None of the values below was calculated or measured; each is a machine-learned estimate of what the named method would yield. Some random noise has been added.

As for a defect pair of interstitial C and Br replacing As in zinc-blende GaAs (F-43m), the association energy (neutral pair from neutral constituents, energy released on pairing) with ML-predicted HSE06 hybrid DFT comes out at 0.7 eV.
The ML-predicted HSE06 hybrid DFT result for the binding energy (neutral defects, positive means attraction) of the Liᵢ–Br_P center in zinc blende GaP is 0.28 eV.
System: arsenic at the phosphorus position adjacent to fluorine at an interstitial site in InP; functional: ML-predicted HSE06 hybrid DFT; binding energy of the complex for neutral defects (> 0 is attractive): 0.8 eV.
Q: What is the ML-predicted HSE06 hybrid DFT association energy (neutral defects, positive = bound) for a Ga vacancy defect adjacent to Br at the Sb position in zinc-blende GaSb (F-43m)? A: 1.72 eV.
ML-predicted HSE06 hybrid DFT predicts the pairing energy (isolated neutral defects minus neutral pair, positive if bound) for the nearest-neighbour pair of the sodium-on-Mo substitution and the Ti_Mo substitutional defect in 1L-MoSe<sub>2</sub> to be about 0.7 eV.
Our ML-predicted HSE06 hybrid DFT estimate of the binding energy Eb for neutral pair from neutral constituents (> 0 is attractive) for a pair made of substitutional S on the O site and interstitial S (S(O)–S(i)) in ferroelectric orthorhombic hafnium dioxide is 0.28 eV.
We report the ML-predicted HSE06 hybrid DFT binding energy Eb (neutral defects, positive if bound) for Br on F's site next to interstitial Ta in CaF2 (Fm-3m) as about -0.5 eV.
Property: binding energy (positive if they attract) (between neutral defects); system: Cd-site Ba paired with interstitial Pd (Ba(Cd)–Pdᵢ) in zinc-blende cadmium telluride (F4̄3m); ML-predicted HSE06 hybrid DFT value: 0.61 eV.
Using ML-predicted HSE06 hybrid DFT, we find that the pair binding energy for neutral defects (positive if bound) for N at the O position paired with a Fe interstitial defect (N_O–Fe_i) in monoclinic zirconium dioxide is 3.9 eV.
Question: For a Te_O-Cd_Hf pair in zircon-type HfO4Si, what is the binding energy of the complex (positive if bound) for neutral pair from neutral constituents in ML-predicted HSE06 hybrid DFT? Answer: 2.99 eV.
Entry for the S_Se-Cl_i complex in ZnSe: ML-predicted HSE06 hybrid DFT E_bind (neutral defects, energy cost of separating the pair) = 0.7 eV.
If you need the complex binding energy for neutral defects (energy released on pairing) for chromium in an interstitial position next to carbon in an interstitial position in aluminum arsenide, ML-predicted HSE06 hybrid DFT gives about 3.28 eV.
According to ML-predicted HSE06 hybrid DFT, the neutral-state binding energy for the first-neighbour pair formed by substitutional silicon on the Se site and the O_Se substitutional defect in 1L-WSe<sub>2</sub> equals -0.01 eV.
Checked the ML-predicted HSE06 hybrid DFT binding energy (positive if they attract) (between neutral defects) for a Nb dopant on an In site adjacent to a vacant In site ($\mathrm{Nb_{In}}$–$\mathrm{Vac_{In}}$) in bixbyite In$_2$O$_3$ (Ia-3) and got 3.9 eV.
Note on La on the Zn site complexed with interstitial Ti in cubic zinc sulfide: binding energy (positive if they attract) (between neutral defects) with ML-predicted HSE06 hybrid DFT is 0.58 eV.
For reference, the ML-predicted HSE06 hybrid DFT binding energy (positive if they attract) (between neutral defects) for the O self-interstitial complexed with Pd in an interstitial position in cubic Sc₂O₃ is 3.5 eV.
Within ML-predicted HSE06 hybrid DFT, the binding energy (positive if they attract) (between neutral defects) for a Na$_\text{Zn}$-Na$_\text{i}$ pair in zinc-blende ZnSe comes to 3.03 eV.
